Surrogate-model predictions for known or invented materials (not calculations)

ML-r2SCAN with HSE06's shift run on Si0.65La0.35OxNy glass (N/(N+O) = 0.53) (remark: a learned potential made the glass; this method failed a lab check) finished: predicted Tauc optical gap = 4.22 eV